According to ML-r2SCAN, Y₅MgNi₆ in Immm, #71 has an imaginary part of the dielectric constant at a wavelength of 633 nm of 10.8.